{"compound": "Y5Hf5ThInN11", "space_group": "P-3m1", "system": "neutral vacancy on the nitrogen sublattice, N-rich conditions", "method": "ML-r2SCAN meta-GGA", "formation energy [eV]": 3.73}
{"compound": "Sc-Au compound ScAu2", "space_group": "Fddd", "system": "gold interstitial migration, path: the easiest", "method": "ML-r2SCAN on a learned potential's paths", "migration barrier [eV]": 0.12}
{"compound": "IrPtAlTe3 (iridium platinum aluminum telluride)", "space_group": "R3m", "system": "(0001) facet", "method": "ML-r2SCAN meta-GGA", "surface energy [J/m2]": 0.12}
{"compound": "GeO2(10-10) [P3_121] on a PtS(100) [P4_2/mmc] substrate", "method": "ML-r2SCAN+rVV10 with HSE06 band edges", "valence offset (film less substrate) [eV]": -2.76}
{"compound": "LuN(100) [Fm-3m] on a Mg3P2(110) [Ia-3] substrate", "method": "ML-r2SCAN+rVV10 with HSE06 band edges", "valence offset (film less substrate) [eV]": 0.34}
{"compound": "monolayer WSe2 supported on ZrSiTe", "method": "ML-r2SCAN+rVV10 with HSE06 band edges", "remark": "this method failed a lab check", "electron barrier [eV]": 1.43}
{"compound": "NaZnSnSb (sodium zinc tin antimonide)", "space_group": "P2_1", "method": "ML-r2SCAN meta-GGA", "electron effective mass [m_e]": 0.240}
{"compound": "junction between In0.375Ga0.625As and Si0.0625Ge0.90625Sn0.03125, coherently strained to (001)-oriented GaAs0.9375Sb0.0625", "method": "ML-HSE06 + spin-orbit coupling", "remark": "this method failed a lab check", "electron barrier from the first layer into the second [eV]": 0.27}
{"compound": "TlPtGaF6 (thallium platinum gallium fluoride)", "space_group": "Imma", "method": "ML-r2SCAN+U", "estimated band gap [eV]": 1.82}
{"compound": "Ag2Se", "space_group": "I4132", "system": "Ag migration by the interstitial mechanism, charge: 1, path: the easiest", "method": "ML-HSE06 on a learned potential's paths", "migration barrier [eV]": 0.03}
{"compound": "a-Ga–Sb–Te–Se (23 at.% Ga, 31 at.% Sb, 27 at.% Te and 19 at.% Se)", "method": "ML-r2SCAN meta-GGA", "remark": "a learned potential made the glass", "static dielectric constant": 26.0}
{"compound": "V4Si3GeO16", "space_group": "R3", "method": "ML-r2SCAN+U", "remark": "without LO-TO splitting", "highest zone-center phonon [cm-1]": 1059}
{"compound": "Ba2Er2Ag3AsSe8", "space_group": "R-3", "method": "ML-r2SCAN meta-GGA", "remark": "without LO-TO splitting", "highest zone-center phonon [cm-1]": 202}
{"compound": "CoMo3N4 (cobalt molybdenum nitride)", "space_group": "C2/m", "method": "ML-r2SCAN, quasi-harmonic to first order", "mean linear thermal expansion at 300 K by r2SCAN [10⁻⁶/K]": 7.1}
{"compound": "a-Si–Te–Se (23 at.% Si, 50 at.% Te and 27 at.% Se)", "method": "ML-HSE06 hybrid DFT", "remark": "a learned potential made the glass", "estimated gap without tail states [eV]": 1.84}
{"compound": "C16H14N4O2Se", "space_group": "P-1", "method": "ML-r2SCAN+rVV10", "electron effective mass [m_e]": 6.7}